Estimated by a model fitted to DFT

1. BN, interstitially diffusing Cr in the +2 charge state, hexagonal: surrogate r2SCAN migration barrier 0.43 eV
2. hexagonal La2O3, P_O–V_O pair in charge state +1: ML-estimated r2SCAN migration barrier 1.72 eV